* CsBa2AtO6 (R3): ML-r²SCAN shifted to the HSE06 gap coefficient of direct absorption for 589 nm light 0.0 per μm
* KSb (P212121): ML-r²SCAN+rVV10 average sound velocity 1.62 km s⁻¹
* TiVRu2 (Fm-3m): ML-r2SCAN meta-GGA reflectivity (650 nm) 60.4 %
* Hf3ScSi4Ni20 (P4/mmm): ML-r2SCAN meta-GGA RMS Fermi velocity 2.93 ×10⁵ m/s
* Cd3SiAg10Sn3Te9Se7 (R3): ML-r²SCAN+rVV10 and r²SCAN unsigned hydrostatic piezo coefficient d_h 0.88 pC/N
* glassy Zr12.1Nb12.1La8.5O67.3: ML-r²SCAN+rVV10 (remark: a learned potential made the glass) average cation coordination number 6.48
* EuThSc2V2O9 (P1), T/K = 300: ML-r2SCAN meta-GGA ρc_v 2.74 MJ/(m³ K)
* Mo4Pt5Ag (P4/mmm): ML-r2SCAN meta-GGA CIELAB lightness 83.5
* PdCu2Zn2 (R-3m): ML-r2SCAN meta-GGA interband ε_2 at 2 eV 6.30
* La2Rh2Ge (C2/c): ML-r2SCAN meta-GGA 11 component of the elastic stiffness tensor in Voigt notation 127 GPa
* BaInSiF (P4/nmm): ML-r2SCAN meta-GGA interband ε_2 at 2 eV 9.1
* ordered VPdSn0.5Ge0.5 (P4mm): ML-r2SCAN meta-GGA lowest bulk plasmon energy 16.1 eV
* SrRuCuGe2 (R-3m): ML-r2SCAN meta-GGA ħω_p,min 3.50 eV
* ordered K0.5Li0.5TlCl4 (I-4): ML-r2SCAN meta-GGA electronic band gap at the r2SCAN level without SOC 2.58 eV
* LaAlPd3Au2 (P6/mmm): ML-r2SCAN meta-GGA interband ε_2 at 5 eV 5.78
* AgPdNbO4 (I4/mmm): ML-r2SCAN meta-GGA Fermi-level density of states 0.174 per eV per atom
* MgMnTeO6 (P42nm): ML-r²SCAN+U estimated E_g (direct) 1.55 eV
* Cu6AuZn (P-6m2): ML-r2SCAN meta-GGA absorption cross section per particle volume (C_abs/V) for a small sphere immersed in water, 700 to 1350 nm 2.15 μm²/μm³
* Al2VZn2FeRu6 (P-6m2): ML-r2SCAN meta-GGA interband ε_2 at 0.5 eV 80
* CrFeIr2Pt2 (P3m1): ML-r2SCAN meta-GGA Fermi-level density of states 0.78 per eV per atom
* Zr10Si6N (P-31m): ML-r2SCAN meta-GGA 33 component of the elastic stiffness tensor in Voigt notation 261 GPa
* Y4NiAu3 (P4/mmm): ML-r2SCAN meta-GGA luminous transmittance T_lum for a 10 nm thin film 50.1 %
* Sr5Ga4 (C2/m): ML-r2SCAN meta-GGA mean imaginary dielectric constant ε₂ due to interband transitions at wavelengths of 800 to 2500 nm 22.4
* LiZnAgSnSe4 (I-4), T/K = 300: ML-r2SCAN meta-GGA lattice contribution to the thermal diffusivity 1.14 mm²/s